Approximate values from a learned model for real and hypothetical materials (not calculations).

We ran an ML model of a dielectric-dependent hybrid + spin-orbit coupling on the junction between KNbO₃ and SrGeO₃, coherently strained to (001)-oriented LaAl₀.₇₅Lu₀.₂₅O₃ (remark: this method failed a lab check) and found that its hole barrier from the first layer into the second is -0.17 eV.
We ran an ML model of a dielectric-dependent hybrid + spin-orbit coupling on K0.5Na0.5Ta0.75Sb0.25O3/NaTa0.5Sb0.5O3 on SrSnO3(001) (remark: this method failed a lab check) and found that its hole barrier from the first layer into the second is 0.14 eV.